Estimates for ideal, clean interfaces

{"compound": "P63mc GaN(10-10) on P4/mbm RbAlF4(001)", "method": "ML-estimated r²SCAN+rVV10", "work of separation (WoS) [J/m^2]": 0.2}
{"compound": "Al(111) on top of Ir(100)", "method": "ML-estimated r²SCAN+rVV10", "work of separation (WoS) [J/m^2]": 5.8}
{"compound": "Cr3C2(001) on top of PrAlO3(01-12)", "method": "ML-estimated r²SCAN+rVV10", "remark": "this method failed a lab check: work of separation", "work of separation (WoS) [J/m^2]": 1.9}
{"compound": "YB2(10-11) on top of Ca3SnO(100)", "method": "ML-estimated r²SCAN+rVV10", "remark": "this method failed a lab check: work of separation", "work of separation (WoS) [J/m^2]": 1.3}
{"compound": "CuZn(110) in contact with Mo2N(100)", "method": "ML-estimated r²SCAN+rVV10", "remark": "this method has passed no lab check, and failed one on pairs that react", "interfacial cleavage energy [J/m^2]": 2.8}
{"compound": "CsF(100) on top of AgAlSe2(101)", "method": "ML-estimated r²SCAN+rVV10", "work of separation (WoS) [J/m^2]": 0.3}
{"compound": "Cd(0001) on Si-ended La2SiO5(010) (X1 oxyorthosilicate structure)", "method": "ML-estimated r²SCAN+rVV10", "remark": "this method failed a lab check: a work of adhesion's change between two substrates", "interfacial cleavage energy [J/m^2]": 0.4}
{"compound": "Cmcm SrSn(111) on I4/mcm Hf2Si(001)", "method": "ML-estimated r²SCAN+rVV10", "work of separation (WoS) [J/m^2]": 2}
{"compound": "Mo(100) on top of Rb2O(111)", "method": "ML-estimated r²SCAN+rVV10", "remark": "this method failed a lab check: work of separation", "work of separation (WoS) [J/m^2]": 0.5}
{"compound": "Bi2S3(100) on top of Rb2Se(110)", "method": "ML-estimated r²SCAN+rVV10", "work of separation (WoS) [J/m^2]": 0.5}
{"compound": "Immm V3B4(110) on Im-3m W(110)", "method": "ML-estimated r²SCAN+rVV10", "work of separation (WoS) [J/m^2]": 5.2}
{"compound": "Os(0001) on top of Pt2Si3(0001)", "method": "ML-estimated r²SCAN+rVV10", "work of separation (WoS) [J/m^2]": 3.4}
{"compound": "LaGa2(0001) on top of Ta5N6(0001)", "method": "ML-estimated r²SCAN+rVV10", "work of separation (WoS) [J/m^2]": 2.2}
{"compound": "ZrSe3(001) on top of AgCl(110)", "method": "ML-estimated r²SCAN+rVV10", "work of separation (WoS) [J/m^2]": 0.6}
{"compound": "Fm-3m Au(111) on I-42m NiSi3P4(102)", "method": "ML-estimated r²SCAN+rVV10", "remark": "this method failed a lab check: work of separation", "work of separation (WoS) [J/m^2]": 1.8}
{"compound": "PtSe2(0001) on top of Cs2TeBr6(111)", "method": "ML-estimated r²SCAN+rVV10", "remark": "this method failed a lab check: work of separation", "work of separation (WoS) [J/m^2]": 0.3}
{"compound": "VB(001) on top of Ni2Ge(101)", "method": "ML-estimated r²SCAN+rVV10", "work of separation (WoS) [J/m^2]": 4.6}
{"compound": "TaRu(101) on top of YNiSb(100)", "method": "ML-estimated r²SCAN+rVV10", "remark": "this method failed a lab check: work of separation", "work of separation (WoS) [J/m^2]": 2.9}
{"compound": "NbPd3(001) on top of TaC(100)", "method": "ML-estimated r²SCAN+rVV10", "work of separation (WoS) [J/m^2]": 3.3}
{"compound": "CaNb2O4(100) on top of ZnSnAs2(100)", "method": "ML-estimated r²SCAN+rVV10", "work of separation (WoS) [J/m^2]": 1.5}
{"compound": "B13C2(01-15) on top of CaSe(100)", "method": "ML-estimated r²SCAN+rVV10", "remark": "this method failed a lab check: work of separation", "work of separation (WoS) [J/m^2]": 0.7}
{"compound": "SrTl(110) on top of ScF3(110)", "method": "ML-estimated r²SCAN+rVV10", "remark": "this method failed a lab check: work of separation", "work of separation (WoS) [J/m^2]": 1.2}
{"compound": "Fm-3m Pt(111) on Pm-3m YPd3(110)", "method": "ML-estimated r²SCAN+rVV10", "work of separation (WoS) [J/m^2]": 3.4}
{"compound": "Ru(0001) on top of SrWO4(112)", "method": "ML-estimated r²SCAN+rVV10", "remark": "this method failed a lab check: work of separation", "work of separation (WoS) [J/m^2]": 1}
{"compound": "PbSe(111) on top of TlInTe2(100)", "method": "ML-estimated r²SCAN+rVV10", "work of separation (WoS) [J/m^2]": 0.3}
{"compound": "RuGa2(010) on top of BeO(11-20)", "method": "ML-estimated r²SCAN+rVV10", "work of separation (WoS) [J/m^2]": 0.5}
{"compound": "Fm-3m ZrN(100) on Pm-3m TbMg(100)", "method": "ML-estimated r²SCAN+rVV10", "work of separation (WoS) [J/m^2]": 2.2}
{"compound": "Mo3Si(110) on top of Ag(110)", "method": "ML-estimated r²SCAN+rVV10", "work of separation (WoS) [J/m^2]": 3.3}
{"compound": "SrN6(001) on top of hexagonal GaN(0001)A", "method": "ML-estimated r²SCAN+rVV10", "work of separation (WoS) [J/m^2]": 1.1}
{"compound": "Bi(01-12) on top of TiS3(10-1)", "method": "ML-estimated r²SCAN+rVV10", "remark": "this method failed a lab check: work of separation", "work of separation (WoS) [J/m^2]": 0.3}
{"compound": "PaAs2(001) on top of WC(10-10)", "method": "ML-estimated r²SCAN+rVV10", "work of separation (WoS) [J/m^2]": 2.6}
{"compound": "Pm-3m LaCd(110) on Cmcm ScGe2(021)", "method": "ML-estimated r²SCAN+rVV10", "work of separation (WoS) [J/m^2]": 2.4}